Estimated by a model fitted to DFT

Compound & Method & Remark & Result \\
\hline
Fd-3m LaRu2(111) on C2/c Y2MoO6(110) & surrogate r2SCAN+rVV10 & this method failed a lab check: work of separation & separation work 1.88 J/m² \\
Pt₆Si₅(001) [P2₁/m] on Cd(101̄0) [P6₃/mmc] & surrogate r2SCAN+rVV10 & - & separation work 2.21 J/m² \\
Pa(110) [I4/mmm] on Li₂AgSb(100) [F4̄3m] & surrogate r2SCAN+rVV10 & this method failed a lab check: work of separation & separation work 2.23 J/m² \\
CuAl(112̄) [C2/m] on Ni₃Ge(110) [Pm3̄m] & surrogate r2SCAN+rVV10 & - & separation work 4.6 J/m² \\
Pnma SrIn2O4(001) on Pnma SrY2O4(001) & surrogate r2SCAN+rVV10 & - & separation work 2.51 J/m² \\
RbHoSe₂(101̄1) [R3̄m] on GeTe(100) [Fm3̄m] & surrogate r2SCAN+rVV10 & - & separation work 0.43 J/m² \\
TiIr₃(100) [Pm3̄m] on HfRu(100) [Pm3̄m] & surrogate r2SCAN+rVV10 & - & separation work 5.96 J/m² \\
I-42m Cu2HgGeS4(103) on R-3m Ba2PCl(0001) & surrogate r2SCAN+rVV10 & - & separation work 0.65 J/m² \\
P63/mmc Re(10-10) on I-42d CdGeAs2(110) & surrogate r2SCAN+rVV10 & this method failed a lab check: work of separation & separation work 2.76 J/m² \\
Pm-3m YbIn(110) on Pmn21 WTe2(001) & surrogate r2SCAN+rVV10 & - & separation work 1.05 J/m² \\
MgAl₂O₄(100) [Fd3̄m] on NaErS₂(101̄4) [R3̄m] & surrogate r2SCAN+rVV10 & - & separation work 1.41 J/m² \\
Pb(111) on LiCl(110) (rock salt structure) & surrogate r2SCAN+rVV10 & this method failed a lab check: a work of adhesion's change between two substrates & ideal work of separation (W_sep) 0.27 J/m² \\
NaMgF₃(001) [Pnma] on GdGaO₃(100) [Pnma] & surrogate r2SCAN+rVV10 & - & separation work 2.28 J/m² \\
In(110) [I4/mmm] on Ag₃PSe₄(010) [Pmn2₁] & surrogate r2SCAN+rVV10 & this method failed a lab check: work of separation & separation work 0.6 J/m² \\
AgMg(110) on MgTiO3(0001) (ilmenite structure) & surrogate r2SCAN+rVV10 & this method failed a lab check: a work of adhesion's change between two substrates & ideal work of separation (W_sep) 1.14 J/m² \\
Im-3m W(110) on Pnma CsPbBr3(010) & surrogate r2SCAN+rVV10 & this method failed a lab check: work of separation & separation work 1.26 J/m² \\
MgAu(100) [Pm3̄m] on NiSi₂(110) [Fm3̄m] & surrogate r2SCAN+rVV10 & - & separation work 2.03 J/m² \\
TbZn(100) [Pm3̄m] on CoAsS(010) [Pca2₁] & surrogate r2SCAN+rVV10 & this method failed a lab check: work of separation & separation work 3 J/m² \\
Pd₃Te₂(021) [Cmcm] on Ru(101̄0) [P6₃/mmc] & surrogate r2SCAN+rVV10 & - & separation work 3.25 J/m² \\
Nb₃Si(100) [P4₂/n] on Li₃Sb(100) [Fm3̄m] & surrogate r2SCAN+rVV10 & this method failed a lab check: work of separation & separation work 1.79 J/m² \\
NaI(100) [Fm3̄m] on SrNiF₆(112̄0) [R3̄m] & surrogate r2SCAN+rVV10 & - & separation work 0.73 J/m² \\
FeRh(111) [Pm3̄m] on Mo(100) [Im3̄m] & surrogate r2SCAN+rVV10 & - & separation work 5.02 J/m² \\
LaMg₂(100) [Fd3̄m] on TiC(100) [Fm3̄m] & surrogate r2SCAN+rVV10 & - & separation work 2.2 J/m² \\
Co₂AlSi₂(011̄1) [P3̄m1] on Hf₅Te₄(110) [I4/m] & surrogate r2SCAN+rVV10 & - & separation work 1.45 J/m² \\
PtCoO₂(0001) [R3̄m] on AlAsO₄(011̄2) [P3₁21] & surrogate r2SCAN+rVV10 & this method failed a lab check: work of separation & separation work 2.98 J/m² \\
ZrO₂(100) [P4₂/nmc] on FeGa₃(101) [P4₂/mnm] & surrogate r2SCAN+rVV10 & - & separation work 1.44 J/m² \\
Pm-3m Sr3SnO(110) on Ima2 Ca2Al2O5(010) & surrogate r2SCAN+rVV10 & this method failed a lab check: work of separation & separation work 1.1 J/m² \\
Ta₄N₅(100) [I4/m] on ScGe(111) [Cmcm] & surrogate r2SCAN+rVV10 & - & separation work 2.16 J/m² \\
Zr₃GeO₈(101) [I4̄2m] on SnNb₂O₆(100) [C2/c] & surrogate r2SCAN+rVV10 & - & separation work 1.23 J/m² \\
RhSi(111) [P2₁3] on SnS₂(0001) [P3̄m1] & surrogate r2SCAN+rVV10 & this method failed a lab check: work of separation & separation work 1.6 J/m² \\
AgCuS(010) [Cmcm] on LiCl(100) [Fm3̄m] & surrogate r2SCAN+rVV10 & - & separation work 0.23 J/m² \\
Rb₂O(100) [Fm3̄m] on MgTa₂O₆(100) [P4₂/mnm] & surrogate r2SCAN+rVV10 & - & separation work 0.57 J/m² \\